Surrogate-model predictions

- crystalline InGaZnO4, with Ga and Zn ordered in rows, one Y atom in place of a host In atom next to a single N atom replacing O: estimated HSE06 (remark: shallow levels aren't counted) thermodynamic +5/+4 level above the valence band 0.23 eV
- zinc-blende BAs, Si at a site normally held by As with the Ag-on-B substitution as its nearest neighbour: estimated HSE06 (remark: shallow levels aren't counted) transition level above valence band (+1/0) 0.09 eV
- In0.5Ga0.5As, with In and Ga in alternate (001) planes (the real alloy is mostly random), Ca in place of one In atom next to a Li_Ga substitution: surrogate HSE06 (remark: shallow levels aren't counted) transition level above valence band (-1/-2) 0.39 eV
- cubic Sc2O3, substitutional Li on the Sc site with a single Cl atom replacing O as its nearest neighbour: estimated HSE06 (remark: shallow levels aren't counted) +1/-1 ionization level above the VBM 1.21 eV
- rutile SnO2, C atom occupying an O site next to Ca at a Sn site: ML-estimated HSE06 (remark: shallow levels aren't counted) position of the +4/+2 level above the VBM 1.58 eV
- monoclinic HfO2, single Si atom replacing O immediately neighbouring the Sc_Hf substitutional defect: ML-HSE06 (remark: shallow levels aren't counted) location of ε(+5/+3) above the valence band edge 2.25 eV
- Si2N2O in Cmc21, nearest-neighbor pair of Se substituting for O and Al substituting for Si: estimated HSE06 (remark: shallow levels aren't counted) location of ε(0/-1) above the valence band edge 2.18 eV
- 2H-MoS2, Sr_Mo-Ti_Mo complex: ML-estimated HSE06 (remark: shallow levels aren't counted) thermodynamic charge transition level (-1/-2) from the valence band 0.78 eV
- bulk 2H-WSe2, complex of Be substituting for W and an extra, interstitial Cl atom: estimated HSE06 (remark: shallow levels aren't counted) transition level above valence band (0/-1) 0.33 eV
- Hf0.5Zr0.5O2 in hafnia's polar orthorhombic form, with Hf and Zr in alternate (001) planes, Al on Hf's site next to Na on Hf's site: estimated HSE06 (remark: shallow levels aren't counted) -2/-4 thermodynamic level (from VBM) 2.04 eV
- rutile TiO2, Hf_Ti substitutional defect in the first coordination shell of substitutional Fe on the Ti site: surrogate HSE06 (remark: shallow levels aren't counted) +2/+1 thermodynamic level (from VBM) 0.27 eV
- 4H-SiC in P63mc, Ga_Si-Sc_C pair: ML-HSE06 (remark: shallow levels aren't counted) thermodynamic charge transition level (+1/0) from the valence band 1.11 eV
- zinc-blende GaAs, O in place of one As atom next to Re in place of one Ga atom: estimated HSE06 (remark: shallow levels aren't counted) transition level above valence band (+1/0) 0.91 eV
- low quartz (SiO2), complex of a H atom at an interstitial site and a Na interstitial: estimated HSE06 (remark: shallow levels aren't counted) ε(+2/0) − E_V 3.68 eV
- rhombohedral perovskite LaAlO3, substitutional Ga on the La site directly beside Cl on the O sublattice: ML-predicted HSE06 (remark: shallow levels aren't counted) thermodynamic +2/+1 level above the valence band 0.13 eV
- monoclinic ZrO2, La at a site normally held by Zr in the first coordination shell of an interstitial K atom: ML-predicted HSE06 (remark: shallow levels aren't counted) ε(+2/+1) above the valence band maximum 0.3 eV
- wurtzite GaN, Al occupying one Ga site and a single Cl interstitial on neighbouring sites: ML-predicted HSE06 (remark: shallow levels aren't counted) (+1/0) level measured from the valence band maximum 2.37 eV
- diamond cubic Si in Fd-3m, Bi on Si's site next to interstitial vanadium (V, which isn't a vacancy): estimated HSE06 (remark: shallow levels aren't counted) (2+/+) CTL above the VBM 0.57 eV
- β-Si3N4, complex of Y at a Si site and interstitial O: estimated HSE06 (remark: shallow levels aren't counted) thermodynamic -1/-2 level above the valence band 3.33 eV
- zinc-blende CdTe in F-43m, fluorine on the tellurium site next to a Hf_Cd substitution: ML-HSE06 (remark: shallow levels aren't counted) ε(+1/-1) − E_V 1.51 eV
- zincite (ZnO), defect pair of substitutional calcium on the zinc site and the vanadium interstitial: ML-HSE06 (remark: shallow levels aren't counted) ε(3+/2+) − Ev 1.19 eV
- bixbyite In2O3 in Ia-3, C on O's site next to interstitial vanadium (V, which isn't a vacancy): estimated HSE06 (remark: shallow levels aren't counted) transition level ε(6+/5+) measured from the VBM 1.16 eV
- fluorite CaF2, Br substituting for F paired with Ag substituting for Ca at nearest-neighbour distance: estimated HSE06 (remark: shallow levels aren't counted) transition level above valence band (-2/-3) 9.42 eV
- β-Ga2O3, molybdenum at a gallium site beside calcium replacing a gallium atom: ML-HSE06 (remark: shallow levels aren't counted) thermodynamic +1/0 level above the valence band 2.44 eV
- zinc-blende ZnSe, F_Se-Si_Se complex: ML-estimated HSE06 (remark: shallow levels aren't counted) thermodynamic charge transition level (0/-1) from the valence band 1.12 eV
- MgO in Fm-3m, extra C atom between lattice sites immediately neighbouring a single N atom replacing O: ML-HSE06 (remark: shallow levels aren't counted) transition level above valence band (-1/-2) 5.84 eV
- diamond, single Te atom replacing C directly beside substitutional In on the C site: surrogate HSE06 (remark: shallow levels aren't counted) ε(+1/0) above the valence band maximum 4.1 eV
- diamond-cubic Ge in Fd-3m, Bi_Ge-Te_Ge pair: estimated HSE06 (remark: shallow levels aren't counted) +3/+1 level, VBM-referenced 0.24 eV
- alpha-Al2O3 in R-3c, Sc in place of one Al atom beside substitutional Al on the O sublattice: ML-estimated HSE06 (remark: shallow levels aren't counted) +5/+3 level, VBM-referenced 2.32 eV
- 2H-WS2 in P63/mmc, Ga_W substitution paired with substitutional selenium on the sulfur sublattice: surrogate HSE06 (remark: shallow levels aren't counted) transition level for -2/-3 relative to the VBM 1.11 eV
- zinc-blende GaSb, N on the Sb site beside Ag substituting for Ga: ML-predicted HSE06 (remark: shallow levels aren't counted) ε(-1/-2) above the valence band maximum 0.25 eV
- SiGe, ordered as zinc blende (the real alloy is random), V_Si vacancy paired with a C_i interstitial: ML-predicted HSE06 (remark: shallow levels aren't counted) thermodynamic charge transition level (0/-1) from the valence band 0.57 eV